Surrogate-model predictions

formula & space group & case & theory & binding energy (Mo_Hf′′′ + V_O′ -> (Mo_Hf-V_O)′′′′, positive means attraction) [eV] \\
\hline
HfO2 & Pca21 & Mo on Hf's site next to a vacancy of O & estimated HSE06 & 1.69 \\